{"compound": "triclinic C9H14CdN3AgO10", "space_group": "P-1, triclinic", "method": "ML-r2SCAN with spin–orbit coupling", "coefficient α of the SOC-induced valence-band spin splitting [eV Å]": 0.0000}